compound; theory; interfacial energy γ [J m⁻²]
La5Si3 on top of CdSe(0001); ML-r²SCAN; -2.1